Estimates, from a fitted model

Each compound, then its ML-estimated band gap [eV]
W2H10C4O3N8: 3.57
AgBO₂: 3.00
Ag2SiTeSe2 (Imm2): 1.45
Re₀.₅₅W₀.₄₅O₂: 0.76
ScNdBa₃S₆: 2.50
Ir0.4Ru0.6Si3As3: 1.27
La₂Mo₀.₅Cr₀.₅O₆: 2.76
NiCd₃TiCl₄O₄: 2.64
Co₀.₇₅Cu₀.₂₅Sb₂O₆: 2.20
SrFBiO2: 3.44
Ti0.1Mo1.9Se3S: 1.56
Ti₀.₉₄Sb₀.₀₆O₂: 3.23
C₀.₄Al₀.₆N: 4.91
TaEuNO₂: 1.43
GeBiTe₃: 0.15
Sn₂SbS₁.₇Se₀.₃I₃: 1.57
NaInS₁.₅Te₀.₅: 2.47
Pd₀.₅₈Pb₀.₄₂S₂: 1.08
Ba2SrAs1.9Sb0.1Se8 (R-3m): 1.63
MoSO₅: 2.72
Al₀.₅Sc₀.₅N: 3.69
Au₂Sn₂NiF₁₂: 3.10
Ga₀.₇₉₆In₀.₂₀₄As₀.₁Sb₀.₉: 0.53
WK₃BrO₄: 4.90
Na7NbAs4: 1.27
Li2ZrWO6: 3.87
Nb2Pr2BaO9: 3.82
Y0.995Sm0.005PO4 (I41/amd): 8.56
VNb₂NaS₁₀: 1.09
MnRbI₃: 3.39
PrLiTe₂ (R-3m, No. 166): 1.64
Si₀.₉₉Ge₀.₀₁O₂: 8.63